Q: What does ML-r2SCAN meta-GGA give for Rh₂TaV₃ (P4/mmm)?
A: The interband ε2 (0.5 eV) is 100.

Task: estimate the ML-r2SCAN meta-GGA result for Mg₁₀NiHf₂ (I4/mmm).
Answer: interband ε2 (0.5 eV) 74

Q: What does ML-r2SCAN meta-GGA give for Ga2InSi2 (C2/m)?
A: The interband ε2 (0.5 eV) is 34.

Task: estimate the ML-r2SCAN meta-GGA result for CoNiGePt (I-4m2).
Answer: interband ε2 (0.5 eV) 45

Q: What does ML-r2SCAN meta-GGA give for PdAgSr₂Ba₆ (Fm3̄m)?
A: The interband ε2 (0.5 eV) is 47.

Task: estimate the ML-r2SCAN meta-GGA result for AuNb₂Hf₂ (I4/mmm).
Answer: interband ε2 (0.5 eV) 79

Task: estimate the ML-r2SCAN meta-GGA result for Ge₄Al₄As (I4/mmm).
Answer: interband ε2 (0.5 eV) 33

Q: What does ML-r2SCAN meta-GGA give for NbRuHg (Cm)?
A: The interband ε2 (0.5 eV) is 36.

Q: What does ML-r2SCAN meta-GGA give for Rh4InGe (F-43m)?
A: The interband ε2 (0.5 eV) is 71.

Task: estimate the ML-r2SCAN meta-GGA result for Bi₁₂Ru₄Eu (Im3̄).
Answer: interband ε2 (0.5 eV) 35

Q: What does ML-r2SCAN meta-GGA give for Au₂MgSr (P4/mmm)?
A: The interband ε2 (0.5 eV) is 41.

Task: estimate the ML-r2SCAN meta-GGA result for Ga₆Ti₃Zr₅O₉ (P4/mmm).
Answer: interband ε2 (0.5 eV) 33

Task: estimate the ML-r²SCAN+rVV10 result for LaBaSe₂ (P6₃/mmc).
Answer: interband ε2 (0.5 eV) 7

Task: estimate the ML-r2SCAN meta-GGA result for Ga₄Eu₃Ge₆ (C2/m).
Answer: interband ε2 (0.5 eV) 28

Task: estimate the ML-r²SCAN+rVV10 result for GaSb₂Se (P2₁/m).
Answer: interband ε2 (0.5 eV) 8

Q: What does ML-r2SCAN meta-GGA give for IrRh₄Mo (Cmmm)?
A: The interband ε2 (0.5 eV) is 157.

Q: What does ML-r2SCAN meta-GGA give for SnVMg₂ (P4/mmm)?
A: The interband ε2 (0.5 eV) is 21.

Task: estimate the ML-r2SCAN meta-GGA result for Zr4Ni4Pd7 (I4/mmm).
Answer: interband ε2 (0.5 eV) 27

Q: What does ML-r2SCAN meta-GGA give for MgZr4Al5 (P4/mmm)?
A: The interband ε2 (0.5 eV) is 57.

Q: What does ML-r2SCAN meta-GGA give for Rh₁₄Ag₉Ni₃Ga₄Y₂ (P4̄3m)?
A: The interband ε2 (0.5 eV) is 88.

Q: What does ML-r2SCAN meta-GGA give for ScNb2Zn (P4/mmm)?
A: The interband ε2 (0.5 eV) is 73.

Q: What does ML-r2SCAN meta-GGA give for V₃Ta₂Si (P4̄2₁m)?
A: The interband ε2 (0.5 eV) is 97.

Q: What does ML-r2SCAN meta-GGA give for Fe₄TcGe₂ (P4₂/mnm)?
A: The interband ε2 (0.5 eV) is 66.

Task: estimate the ML-r2SCAN meta-GGA result for NiAlK₂ (P2₁/m).
Answer: interband ε2 (0.5 eV) 25